ZrO2-doped Al2O3 glass (18.2 mol% ZrO2) / ML-r2SCAN+rVV10 (remark: a learned potential made the glass) / E-modulus: 159 GPa
Ta2O5-HfO2-La2O3 glass (34.7 mol% HfO2 and 8.3 mol% La2O3, balance Ta2O5) / ML-r2SCAN+rVV10 (remark: a learned potential made the glass) / E-modulus: 98 GPa
amorphous As49Mn22Y29 / ML-r2SCAN+rVV10 (remark: a learned potential made the glass) / E-modulus: 66 GPa
Nb2O5-TiO2-Y2O3 glass (38.7 mol% TiO2 and 16.9 mol% Y2O3, balance Nb2O5) / ML-r2SCAN+rVV10 (remark: a learned potential made the glass) / E-modulus: 92 GPa